Calculated results with some random noise added

| formula | case | theory | result |
|---|---|---|---|
| beta-Ga2O3 | Fe_Ga substitutional defect and the H_i defect on neighbouring sites | approximate HSE06 | charge-conserving binding energy for Fe_Ga(0) + H_i(+1) → Fe_Ga–H_i(+1) 0.44 eV |
| 2H-AlN | substitutional gallium on the aluminum sublattice paired with an oxygen atom occupying a nitrogen site | approximate HSE06 | binding energy at E_F = mid-gap -0.52 eV |
| α-quartz SiO2 | Zr-on-Si substitution paired with substitutional C on the Si site at nearest-neighbour distance | approximate HSE06 | binding energy (positive if they attract) (C_Si(0) + Zr_Si(-1) → C_Si–Zr_Si(-1)) 1.93 eV |